Estimated by a model fitted to DFT

At the surrogate r²SCAN+rVV10 level, the VRh3(110) (Pm-3m)/La3TaO7(001) (Cmcm) interface (remark: this method failed a lab check: work of separation) shows a work of separation of 2.59 J/m².
At the surrogate r²SCAN+rVV10 level, the Cu(110) (Fm-3m)/W(111) (Pm-3n) interface shows a work of separation of 4.87 J/m².
According to surrogate r²SCAN+rVV10, the LaMg2(100) (Fd-3m)/Nb(100) (Im-3m) interface has a work of separation of 2.47 J/m².
According to surrogate r²SCAN+rVV10, the Hf(0001)/YAlO3(100) interface (remark: this method failed a lab check: a work of adhesion's change between two substrates) has a work of separation of 2.26 J/m².
At the surrogate r²SCAN+rVV10 level, I4/mcm KInTe2(110) on P4mm PbTiO3(100) shows a work of separation of 0.53 J/m².
At the surrogate r²SCAN+rVV10 level, the Ce(001)/Ta2Si(101) interface (remark: this method has passed no lab check, and failed one on pairs that react) shows a work of separation of 3.13 J/m².
According to surrogate r²SCAN+rVV10, C2/m NbSb2(10-1) on Pm-3n W(111) has a work of separation of 3.12 J/m².
According to surrogate r²SCAN+rVV10, I4/mmm Pa(110) on F-43m ZnS(110) (remark: this method failed a lab check: work of separation) has a work of separation of 2.09 J/m².
At the surrogate r²SCAN+rVV10 level, the Cu3Sn(001) (Pmmn)/Fe2B(101) (I4/mcm) interface shows a work of separation of 2.61 J/m².
At the surrogate r²SCAN+rVV10 level, Fm-3m ZrB12(110) on Im-3m W(110) shows a work of separation of 5.53 J/m².
According to surrogate r²SCAN+rVV10, the YIr2(100) (Fd-3m)/ZnGa2Te4(100) (I-4) interface (remark: this method failed a lab check: work of separation) has a work of separation of 2.16 J/m².
According to surrogate r²SCAN+rVV10, the CuInSe2(101) (I-42d)/GaGeTe(0001) (R-3m) interface has a work of separation of 0.22 J/m².
According to surrogate r²SCAN+rVV10, the Fe3Al2Si4(010) (Cmcm)/TiSi(110) (Pnma) interface has a work of separation of 2.93 J/m².
According to surrogate r²SCAN+rVV10, Pd(001) on LaGaO3(120) (orthorhombic perovskite structure) (remark: this method failed a lab check: a work of adhesion's change between two substrates) has a work of separation of 1.42 J/m².
According to surrogate r²SCAN+rVV10, the Sr(10-10) (P6_3/mmc)/C(110) (Fd-3m) interface (remark: this method failed a lab check: work of separation) has a work of separation of 2.63 J/m².
At the surrogate r²SCAN+rVV10 level, the MnIr(112) (P4/mmm)/NiGe(101) (Pnma) interface shows a work of separation of 3.63 J/m².
According to surrogate r²SCAN+rVV10, the CuAl2(101) (I4/mcm)/Co2Si(001) (Pnma) interface has a work of separation of 3.75 J/m².
According to surrogate r²SCAN+rVV10, P-3m1 Ti2O(01-11) on P3121 Te(10-10) (remark: this method failed a lab check: work of separation) has a work of separation of 2.23 J/m².
At the surrogate r²SCAN+rVV10 level, the Ti9Se2(100) (Pbam)/Pt2Ge3(100) (Pnma) interface shows a work of separation of 4.15 J/m².
At the surrogate r²SCAN+rVV10 level, the BaMg2Bi2(0001) (P-3m1)/Sc2Te3(001) (Fddd) interface shows a work of separation of 0.56 J/m².
At the surrogate r²SCAN+rVV10 level, the ScRh3(100) (Pm-3m)/WSe2(0001) (P6_3/mmc) interface (remark: this method failed a lab check: work of separation) shows a work of separation of 1.48 J/m².
At the surrogate r²SCAN+rVV10 level, the V3B2(201) (P4/mbm)/CsCl(110) (Pm-3m) interface (remark: this method failed a lab check: work of separation) shows a work of separation of 0.68 J/m².
According to surrogate r²SCAN+rVV10, the Cr5B3(101) (I4/mcm)/Ca(100) (Fm-3m) interface has a work of separation of 2.6 J/m².
At the surrogate r²SCAN+rVV10 level, I4/mmm CaO2(001) on C2/c BiVO4(010) shows a work of separation of 0.61 J/m².